Zr16Sn3GeCl4O8 in C2/c was studied in ML-r2SCAN meta-GGA, where its plasma energy equals 1.97 eV. Within ML-DFT (PBEsol), the neutral point defect V_{O} in orthorhombic Ni4Nb2O9 in #60 (O-rich conditions) is found to have a ΔE_f of 4.51 eV. Within ML-r2SCAN meta-GGA, hexagonal MgNi6As3P in #187 (remark: without LO-TO splitting) is found to have a highest Γ-point phonon frequency of 355 cm⁻¹. Within ML-r2SCAN meta-GGA, the (001) surface of SiHg6GeO7 in C2/m (from the bulk band edges) is found to have an ionization energy of 6.08 eV. trigonal Nb3Fe3Te8Se4 in #164 was studied in ML-HSE06 hybrid DFT, where its estimated electronic band gap equals 0.00 eV. a Zr3Ir/SiGe(110) stack was studied in ML-r²SCAN with HSE06 band edges (remark: this method failed a lab check), where its Schottky barrier height for electrons equals 0.53 eV. Within ML-r2SCAN meta-GGA, orthorhombic ordered Hg0.5Zn0.5Se in #33 is found to have a compression modulus of 57 GPa. triclinic Ba2NaDyS2O10 in #2 was studied in ML-r2SCAN meta-GGA, where its directionally averaged lattice thermal conductivity κ_l at room temperature for a monoisotopic composition (Peierls–Boltzmann equation, r2SCAN) equals 1.12 W m-1 K-1. orthorhombic SrSn4 (151) in #63 was studied in an ML model of the study of adsorption in HSE06 (starting from r²SCAN's structures), where its energy of hydrogen adsorption with the Heyd–Scuseria–Ernzerhof (HSE06) functional equals 0.28 eV. Within ML-r2SCAN meta-GGA, Pt and Bi on each other's sites in BiPt8 in I4/mmm (charge: 0) is found to have an antisite pair formation energy (nearby sites) of 1.04 eV. Y2SiO5(−111) (X2 oxyorthosilicate type) covered by Cd(0001) was studied in ML-r²SCAN+rVV10 with HSE06 band edges, where its Schottky barrier height for electrons equals 2.81 eV. Within ML-r²SCAN+rVV10, SrGeRu4C in Pnma is found to have a ΔH_f of -0.10 eV per atom. Within ML-r²SCAN+rVV10, monoclinic Hg3Te2S in #9 is found to have an estimated electronic band gap of 0.00 eV. Within ML-r2SCAN meta-GGA, Co15RuAl15B in Pc is found to have an estimated electronic band gap of 0.00 eV. Within ML-r2SCAN meta-GGA, orthorhombic Tl3VSe4 in #62 is found to have a directionally averaged lattice thermal conductivity κ_l at room temperature for a monoisotopic composition (Peierls–Boltzmann equation, r2SCAN) of 0.268 W m-1 K-1. amorphous S47As32Si21 was studied in ML-r²SCAN+D3 (remark: a learned potential made the glass), where its energy of formation equals -0.33 eV per atom. Within ML-r2SCAN meta-GGA, tetragonal Y4Ni3As in #123 is found to have a plasma energy of 3.78 eV. Within ML-r2SCAN meta-GGA, monoclinic Ba3PdZn (10-1) in #11 is found to have a r²SCAN ΔE_ads(H) of -0.59 eV. Within ML-r²SCAN+rVV10 with HSE06 band edges, K2SnCl6(100)/CdSnAs2(100), fit 2 is found to have a valence band step from CdSnAs2 to K2SnCl6 of -2.72 eV. Within ML-r2SCAN meta-GGA, the (103) surface of Fe4Pt3Au in I4/mmm is found to have a γ_surf of 1.95 J m⁻². Within ML-HSE06 hybrid DFT, hexagonal AmOs(SO4)2 in #185 is found to have an estimated electronic band gap of 1.54 eV. Within ML-r²SCAN+U, orthorhombic CaMn2O4 in #57 is found to have a valence-band hole effective mass of 5.2 m_0. rhombohedral TiAu3Se8 in #166 was studied in ML-HSE06 hybrid DFT, where its estimated electronic band gap equals 0.00 eV. Cd diffusion via vacancies in tetragonal CdGeP2 in #122 (ion charge: 2, path: the easiest) was studied in ML-r²SCAN on a learned potential's paths, where its migration energy ΔE_m equals 0.90 eV.